Estimated by a model fitted to DFT

- baddeleyite-type HfO2, complex of an In_Hf substitution and Si replacing an O atom: ML-predicted HSE06 energy released by the reaction In_Hf(-1) + Si_O(-1) → In_Hf–Si_O(-2) 0.41 eV